Estimated by a model fitted to DFT

{"compound": "rhombohedral perovskite LaAlO3", "system": "substitutional Zr on the Al site directly beside Al on the O sublattice", "method": "estimated HSE06", "energy released by the reaction Al_O(+1) + Zr_Al(+1) → Al_O–Zr_Al(+2) [eV]": 0.29}